C2H3AgS4 (C2/c) by ML-r2SCAN+rVV10 shifted to the HSE06 gap => predicted absorption threshold measured from the band-gap energy 0.137 eV
CsAg5S3 (Fddd) by ML-r2SCAN+rVV10 shifted to the HSE06 gap => theoretical maximum power conversion efficiency of a 0.5 μm thick solar cell from direct absorption 27.1 %
Hf6CoSb2AsPt2 (P-3m1) by ML-r²SCAN => V/N 19.9 Å³/atom
AgO4Ge2 (Cmmm), (110) surface by ML-r²SCAN => mean in-plane tensile surface stress 0.33 N/m
CrBi2 (Cmce) by ML-r2SCAN+rVV10 => magnetic polarization J 0.000 T
Rb2Ba2SbP (Cmm2) by ML-r2SCAN+SOC => spin splitting of the valence band 0.22 meV
Ca2Nb2O7 (P-31m) by ML-r²SCAN => normal-incidence reflectivity from ε_∞ 0.087
Ag2SeS3 (Cc) by ML-r2SCAN+SOC => magnitude of the conduction-band spin splitting 1.5 meV
Nb3Te4(10-10) on top of BaNiO3(10-10) by ML-r2SCAN+rVV10 with HSE06 band edges (remark: this method failed a lab check) => φ_Bp 2.53 eV
Y5SrTe5 (C2/m) by ML-r2SCAN+rVV10 => longitudinal acoustic velocity 4.05 km s⁻¹
CaTi2Zn2Ru2 (Cc) by ML-r²SCAN => Im ε_inter at ħω = 1 eV 28.3
ZrVO4 (Cmmm) by ML-r2SCAN+U => Curie-Weiss temperature θ_CW 65 K
Ge2TcO6 (Pbcn), at 300 K by ML-r²SCAN => κ_ph ∥ c 26.9 W/m-K
Cs(O2)F (Cm) by ML-r²SCAN => V/N 22.2 Å³/atom
Cs3LaP2S8 (P21/c) by ML-r2SCAN+rVV10 shifted to the HSE06 gap => optical anisotropy Δn (589 nm) 0.058
SrSbF7 (P21/m) by ML-r2SCAN0 => mass density 4.52 g/cm3